Estimates, from a fitted model

compound | ML-estimated ion-clamped dielectric constant
KP2O5: 2.32
Bi0.1Pb0.9S: 16.9
LiBa2Cl5: 2.94
Cr4Sm2BaO13: 4.85
BaSb2Li2O7 (R32): 3.52
Fe4MoP12: 20.1
ErInI3Cl3: 3.93
MnBi0.15Sb1.85Te4 (R-3m): 31.7
SrAs2S6: 5.5
Be0.1Cd0.9Se: 6.1
Rb2CuI4: 3.64
Mn2Ge2Ag3N3O15: 3.50
Ir6Er6Na6Cl2O23: 5.2
NbKGeO5: 3.62
MnN0.06O0.94: 4.86
Ge3Fe4O12: 4.30
BeF12V2: 2.32
Li2AgBr3: 3.38
RbBi(MoO4)2: 4.28
LiSiSbO5: 2.98
Ba2CuCl2O2: 4.36
Er3SrBr11: 3.47
BaCa2(AsO4)2: 3.21
InBN2 (P6_3mc): 5.5